| compound | symmetry | system | method | E<sub>f</sub> (close antisite pair) [eV] |
|---|---|---|---|---|
| cubic Te<sub>3</sub>Sb | #223 | Te/Sb site exchange, charge: 0 | ML-r2SCAN meta-GGA | 0.26 |